Within ML-r2SCAN, Vac_Rh (q = 0) in BaAu4Rh6 (I-42m) (under rhodium-rich conditions) is found to have a ΔEf of 0.33 eV.

Within ML-HSE06, a-Si–As–Sb–Se (10 at.% Si, 39 at.% As, 44 at.% Sb and 7 at.% Se) (remark: a learned potential made the glass) is found to have an estimated electronic band gap ignoring tail states of 1.38 eV.

The (111) face of PtSn (P2_13) was studied in ML-r2SCAN, where its vacuum work function equals 4.52 eV.

monolayer PdS2 on Sc(10-10) was studied in ML-r2SCAN+rVV10, where its ideal work of separation (unrelaxed) equals 7.15 J m⁻².

the a-Al2O3–CaIn interface was studied in ML-r2SCAN (remark: a learned potential made the glass), where its work of separation W_sep without relaxation equals 2.23 J m⁻².

the ML SnO/Cu(100) interface was studied in ML-r2SCAN+rVV10, where its ideal work of separation (unrelaxed) equals 1.24 J m⁻².

Li4Ca5YHg3Ge3 (R-3m) was studied in ML-r2SCAN, where its modulus of rigidity equals 28.7 GPa.

Within ML-r2SCAN, the (001) face of niobium(V) oxynitride (P2_1/c) (from the bulk band edges) is found to have an ionization energy of 7.21 eV.

Within ML-HSE06 + spin-orbit coupling, the junction between ZnSe and SiGe (15.625% Ge), coherently strained to (110)-oriented Ge (remark: this method failed a lab check) is found to have a VBM of ZnSe relative to Si0.84375Ge0.15625 of -1.01 eV.

Within an ML model of a learned potential, a-Ga–Ge–Te (32 at.% Ga, 6 at.% Ge and 62 at.% Te) is found to have a density of 5.15 g cm⁻³.

Within ML-r2SCAN, AlGaAg2Te3Se (P3) is found to have a static dielectric constant ε0 of 10.6.

Within ML-r2SCAN, Ba5Bi2O6 (P-31m) is found to have a compression modulus of 51.1 GPa.